Neural-network predictions for possibly hypothetical materials (not simulated directly):

Crystal	Theory	Remark	Modulus of elasticity [GPa]
Ta0.6Si0.24Ba0.16O2.14 glass	ML-r²SCAN+rVV10	a learned potential made the glass	72
Se0.33Te0.3Nb0.2S0.17 glass	ML-r²SCAN+rVV10	a learned potential made the glass	24.1
amorphous Hf0.46Si0.27Al0.19Ta0.08O1.945	ML-r²SCAN+rVV10	a learned potential made the glass	113
Ta0.72Ge0.15Ga0.13O2.29 glass	ML-r²SCAN+rVV10	a learned potential made the glass	86
S-Te glass (30 at.% Te, balance S)	ML-r²SCAN+rVV10	a learned potential made the glass	13.7
amorphous Zr85Fe13Hf2 oxide	ML-r²SCAN+rVV10	a learned potential made the glass	135
glassy Co0.83Ge0.17	ML-r2SCAN	a learned potential made the glass; the modulus is about 15% above a fully relaxed glass's	142
Si0.59Y0.25B0.16O1.79 glass	ML-r²SCAN+rVV10	a learned potential made the glass	70
Al0.48Ta0.32B0.2O1.82 glass	ML-r²SCAN+rVV10	a learned potential made the glass	101
amorphous Mg44N46H10 at 3.210 g/cm³	ML-r²SCAN+rVV10	a learned potential made the glass	283
Te0.64Ga0.19Ge0.17 glass	ML-r²SCAN+rVV10	a learned potential made the glass	24.6
InGaZnOx glass (In:Ga:Zn = 47:47:6)	ML-r²SCAN+rVV10	a learned potential made the glass	111
amorphous Ti84Sc9Zr7 oxide	ML-r²SCAN+rVV10	a learned potential made the glass	127
Se0.51Ge0.29S0.2 glass	ML-r²SCAN+rVV10	a learned potential made the glass	14.1
Lu0.66In0.34Ox glass	ML-r²SCAN+rVV10	a learned potential made the glass	114
Si0.63Ca0.28Al0.09O1.68 glass	ML-r²SCAN+rVV10	a learned potential made the glass	70
As0.5Se0.28Si0.22 glass	ML-r²SCAN+rVV10	a learned potential made the glass	23.2
Si0.54La0.26P0.2O1.97 glass	ML-r²SCAN+rVV10	a learned potential made the glass	62
strontium oxynitride glass (SrO0.727N0.182)	ML-r²SCAN+rVV10	a learned potential made the glass	46.0
Zn0.51Ga0.32W0.17O1.5 glass	ML-r²SCAN+rVV10	a learned potential made the glass	74
glassy Fe0.71Pd0.18P0.11	ML-r2SCAN	a learned potential made the glass; the modulus is about 15% above a fully relaxed glass's	122
ZnGaInOx glass (Zn:Ga:In = 53:31:16)	ML-r²SCAN+rVV10	a learned potential made the glass	98
B0.79Sr0.21O1.4 glass	ML-r²SCAN+rVV10	a learned potential made the glass	49.6
N-Si glass (19 at.% Si, balance N)	ML-r2SCAN	a learned potential made the glass; the modulus is about 15% above a fully relaxed glass's	54
Al0.69C0.16N0.15 glass (density 2.483 g/cm³)	ML-r²SCAN+rVV10	a learned potential made the glass	168
hafnium yttrium silicon oxynitride glass (Hf0.6Y0.34Si0.06O1.377N0.302)	ML-r²SCAN+rVV10	a learned potential made the glass	134
SiNH glass (atomic ratio Si:N:H = 3:48:49, density 2.459 g/cm³)	ML-r²SCAN+rVV10	a learned potential made the glass	210
glassy Fe0.43W0.26P0.21B0.1	ML-r2SCAN	a learned potential made the glass; the modulus is about 15% above a fully relaxed glass's	173
glassy Ni0.63W0.28Cu0.09	ML-r2SCAN	a learned potential made the glass; the modulus is about 15% above a fully relaxed glass's	160
boron aluminum lanthanum oxynitride glass (B0.59Al0.34La0.07O0.297N0.802)	ML-r²SCAN+rVV10	a learned potential made the glass	142
glassy Zr0.52Sc0.25Ag0.23	ML-r²SCAN+rVV10	a learned potential made the glass	62
silicon yttrium oxynitride glass (Si0.87Y0.13O1.431N0.336)	ML-r²SCAN+rVV10	a learned potential made the glass	96